GaSb0.3125As0.6875/AlSb0.375P0.625 interface on GaAs(001)
functional: ML-HSE06 with spin–orbit coupling
remark: this method failed a lab check
ΔEc (second layer relative to the first layer): -0.14 eV

Ge/In0.1875Al0.375Ga0.4375P interface on Si0.5Ge0.5(110)
functional: ML-HSE06 with spin–orbit coupling
remark: this method failed a lab check
ΔEc (second layer relative to the first layer): 0.15 eV

Al0.5625Ga0.4375P/GaAs0.75Sb0.25 on GaAs(001)
functional: ML-HSE06 with spin–orbit coupling
remark: this method failed a lab check
ΔEc (second layer relative to the first layer): 0.17 eV

Cd0.5Hg0.5Te/Cd0.6875Mg0.3125Se0.1875Te0.8125 interface on CdTe(110)
functional: ML-HSE06 with spin–orbit coupling
remark: this method failed a lab check
ΔEc (second layer relative to the first layer): 0.63 eV

In0.5Al0.125Ga0.375As/In0.0625Al0.6875Ga0.25As0.5625Sb0.4375 interface on In0.6875Ga0.3125P(001)
functional: ML-HSE06 with spin–orbit coupling
remark: this method failed a lab check
ΔEc (second layer relative to the first layer): 0.67 eV

GaSb/Ga0.25In0.75As interface on CdSe0.8125Te0.1875(110)
functional: ML-HSE06 with spin–orbit coupling
remark: this method failed a lab check
ΔEc (second layer relative to the first layer): -0.99 eV

InP/GaSb0.4375P0.5625 interface on InP(001)
functional: ML-HSE06 with spin–orbit coupling
remark: this method failed a lab check
ΔEc (second layer relative to the first layer): 0.36 eV

Cd0.8125Zn0.1875Se/Al0.375Ga0.625As0.0625Sb0.9375 interface on In0.875Al0.125As(001)
functional: ML-HSE06 with spin–orbit coupling
remark: this method failed a lab check
ΔEc (second layer relative to the first layer): 0.99 eV